Task: estimate the ML-r²SCAN result for a neutral missing O atom in LaZnAsWO4 [R-3, No. 148] (μ_O at the O-rich limit).
Answer: formation energy 4.83 eV

Q: What does ML-r²SCAN give for a neutral missing Au atom in Au2Mg10Ba [Fmmm, No. 69] (μ_Au at the Au-rich limit)?
A: The formation energy is 2.09 eV.

Q: What does ML-r2SCAN+rVV10 give for a neutral single vacancy in C [P6_3/mmc, No. 194] (μ_C at the C-rich limit)?
A: The formation energy is 6.58 eV.

Task: estimate the ML-r²SCAN result for a neutral missing Al atom in Al9YCa2 [R-3m, No. 166] (μ_Al at the Al-rich limit).
Answer: formation energy 0.75 eV

Q: What does ML-r²SCAN give for a neutral missing C atom in Y4CAs [P-1, No. 2] (μ_C at the C-rich limit)?
A: The formation energy is 1.62 eV.

Q: What does ML-r²SCAN give for a neutral missing S atom in Fe3Mn4S7 [Cmme, No. 67] (μ_S at the S-rich limit)?
A: The formation energy is 3.51 eV.

Q: What does ML-r²SCAN give for a neutral W vacancy in Ta4Nb2Ir5W2 [R-3c] (W-rich)?
A: The formation energy is 2.52 eV.

Task: estimate the ML-r²SCAN result for a neutral missing Ca atom in MgCa2Sr [P4mm, No. 99] (μ_Ca at the Ca-rich limit).
Answer: formation energy 1.02 eV

Task: estimate the ML-r2SCAN+rVV10 result for a neutral missing C atom in Sr3TeC [P6_3/mmc, No. 194] (μ_C at the C-rich limit).
Answer: formation energy 1.35 eV

Task: estimate the ML-HSE06 result for a neutral missing Se atom in Sc2OSiSe4 [P-3m1, No. 164] (μ_Se at the Se-rich limit).
Answer: formation energy 2.32 eV

Q: What does ML-r²SCAN give for a neutral missing Os atom in Os8Hf7Sc [Pm-3m, No. 221] (μ_Os at the Os-rich limit)?
A: The formation energy is 1.81 eV.

Q: What does ML-r²SCAN give for a neutral B vacancy in SrLaB4 [F-43m] (B-rich)?
A: The formation energy is 1.07 eV.